Compound & Method & Remark & Unrelaxed work of separation [J m⁻²] \\
\hline
crystalline CuWC₂ gate on a-HfO₂ & ML-DFT (r2SCAN) & a learned potential made the glass & 1.48 \\
crystalline Ti₃TaN₄ gate on a-HfSiO₄, interfacial oxygen 2 nm⁻² & ML-DFT (r2SCAN) & a learned potential made the glass & 2.04 \\
HfTl gate on a-Al₂O₃, interfacial oxygen 7 nm⁻² & ML-DFT (r2SCAN) & a learned potential made the glass & 2.87 \\
largely disordered WV gate on a-Al₂O₃ & ML-DFT (r2SCAN) & a learned potential made the glass & 3.21 \\
PtSn gate on a-HfO₂, interfacial oxygen 4.5 nm⁻² & ML-DFT (r2SCAN) & a learned potential made the glass & 2.53 \\
crystalline TaRhN2 on amorphous ZrO2 with 2 O/nm² between them & ML-DFT (r2SCAN) & a learned potential made the glass & 3.50 \\
PbTa gate on a-Al₂O₃, interfacial oxygen 2 nm⁻² & ML-DFT (r2SCAN) & a learned potential made the glass & 0.99 \\
ScTi gate on a-SiO₂ & ML-DFT (r2SCAN) & a learned potential made the glass & 3.65 \\
Y₃Ir gate on a-HfO₂, interfacial oxygen 2 nm⁻² & ML-DFT (r2SCAN) & a learned potential made the glass & 3.65 \\
Sc3Bi on amorphous ZrO2 with 2 O/nm² between them & ML-DFT (r2SCAN) & a learned potential made the glass & 4.16 \\
largely disordered Tl₃Ni gate on a-HfSiO₄ & ML-DFT (r2SCAN) & a learned potential made the glass & 0.32 \\
largely disordered Ti3Hf on amorphous Al2O3 & ML-DFT (r2SCAN) & a learned potential made the glass & 4.47 \\
largely disordered Zr₃Rh gate on a-ZrO₂ & ML-DFT (r2SCAN) & a learned potential made the glass & 4.33 \\
PtAu on amorphous SiO2 & ML-DFT (r2SCAN) & a learned potential made the glass & 0.16 \\
CoMg on amorphous SiO2 & ML-DFT (r2SCAN) & a learned potential made the glass & 1.10 \\
crystalline NbW gate on a-Al₂O₃, interfacial oxygen 2 nm⁻² & ML-DFT (r2SCAN) & a learned potential made the glass & 2.44 \\
Hf3Fe on amorphous ZrO2 & ML-DFT (r2SCAN) & a learned potential made the glass & 4.15 \\
RuV on amorphous HfSiO4 & ML-DFT (r2SCAN) & a learned potential made the glass & 1.71 \\
InTi gate on a-HfO₂ & ML-DFT (r2SCAN) & a learned potential made the glass & 1.80 \\
largely disordered CaY gate on a-HfO₂ & ML-DFT (r2SCAN) & a learned potential made the glass & 3.79 \\
crystalline Mo₃YTc₄ gate on a-Al₂O₃, interfacial oxygen 7 nm⁻² & ML-DFT (r2SCAN) & a learned potential made the glass & 2.74 \\
CuW gate on a-SiO₂ & ML-DFT (r2SCAN) & a learned potential made the glass & 0.74 \\
crystalline TiN gate on a-Al₂O₃ & ML-DFT (r2SCAN) & a learned potential made the glass & 1.28 \\
Pd₃Mn gate on a-HfO₂, interfacial oxygen 7 nm⁻² & ML-DFT (r2SCAN) & a learned potential made the glass & 2.62 \\
Cu₃Ta gate on a-ZrO₂, interfacial oxygen 2 nm⁻² & ML-DFT (r2SCAN) & a learned potential made the glass & 2.62 \\
Au₃Pt gate on a-ZrO₂, interfacial oxygen 2 nm⁻² & ML-DFT (r2SCAN) & a learned potential made the glass & 1.83 \\
Ta₃Mo gate on a-HfO₂, interfacial oxygen 7 nm⁻² & ML-DFT (r2SCAN) & a learned potential made the glass & 3.15 \\
AlOs gate on a-SiO₂ & ML-DFT (r2SCAN) & a learned potential made the glass & 0.93 \\
TaRu gate on a-Al₂O₃ & ML-DFT (r2SCAN) & a learned potential made the glass & 2.56 \\
crystalline Cu₃Ta gate on a-SiO₂ & ML-DFT (r2SCAN) & a learned potential made the glass & 1.49 \\
AgHf on amorphous HfSiO4 & ML-DFT (r2SCAN) & a learned potential made the glass & 1.21 \\
CaPb gate on a-HfO₂ & ML-DFT (r2SCAN) & a learned potential made the glass & 2.22 \\